Estimates, from a fitted model

# ML-estimated unit-cell parameter a [Å]; ML-estimated formation enthalpy [eV/atom]; ML-estimated shear modulus [GPa]; ML-estimated thermal conductivity k [W/(m K)]
cubic Ge0.02Au0.98 [#225]: 6.173 0.02 24 152
cubic cerium cobalt phosphide (Ce6Co6P17) [#217]: 8.59 -1.01 74 3.91
tetragonal Er-Zn compound Er2Zn [#139]: 4.142 -0.31 31 10.9
LaMgB [P-62m]: 6.42 -0.29 37 9.8
tetragonal Y-Cd-Ag compound YCd2Ag4 [#139]: 7.53 -0.23 28 37.6
cubic lanthanum yttrium hydride (La0.15Y0.85H3) [#225]: 6.64 -0.61 51 4.20
cubic lithium thallium lanthanum telluride (LiTl3LaTe4) [#215]: 8.04 -0.84 12 0.462
tetragonal HoSi2C2 [#127]: 4.795 -0.48 90 26.2
hexagonal sodium tin antimonide (NaSnSb) [#186]: 4.254 -0.29 14 1.64
rhombohedral NaBe2BO3Cl2 [#155]: 4.790 -2.57 27 3.60
cubic titanium iron boride (TiFe2B) [#225]: 6.34 -0.48 140 24.3
W5AsIn2 [I4/mcm]: 7.75 0.18 80 8.7
tetragonal hafnium sodium gallium antimonide (Hf2Na2GaSb) [#122]: 7.24 -0.44 32 2.35
cubic TlCs4SbCl12 [#225]: 10.59 -1.60 5.1 0.482
cubic Ta-Au-Ni compound Ta3Au0.22Ni0.78 [#223]: 5.312 -0.13 100 9.2
rhombohedral Tb2Al6Si4Ni [#166]: 4.063 -0.50 49 24.8
tetragonal BaFCl0.76Br0.24 [#129]: 4.546 -3.61 21 1.56
FeP3PtO11 [R-3c]: 8.43 -1.97 46 4.98
cubic Zn2Mn2OF6 [#227]: 7.81 -2.63 37 2.47
DyCuTeH [P4/nmm]: 4.048 -0.86 42 2.50
NaLaO4 [I41/amd]: 5.457 -2.12 29 2.42
BaCo2Sb1.24Cl0.76O8 [R-3]: 6.085 -1.68 34 1.86
rhombohedral Y2Al6Si4Au [#166]: 4.119 -0.47 44 26.4
cubic barium hafnium arsenide (Ba4HfAs4) [#218]: 10.74 -1.27 19 0.91
tetragonal praseodymium lutetium vanadium oxide (Pr0.49Lu0.51VO4) [#141]: 7.26 -3.14 48 6.4
BaZn2Se3 [P41212]: 6.47 -1.36 23 1.04
Ge6MoIr6 [P6/mmm]: 6.234 -0.29 90 5.9
cubic Cr0.6Fe0.4Ge1.9O4 [#227]: 10.17 -1.83 50 2.73
DyNi4O [P6/mmm]: 5.032 -0.89 68 22.7
NiAg4S [F-43m]: 5.600 -0.04 28 15.3
rhombohedral thallium manganese nickel fluoride (Tl2MnNiF6) [#166]: 6.104 -2.28 29 1.37
tetragonal GaCO7N11H14 [#109]: 9.48 -0.42 8 1.30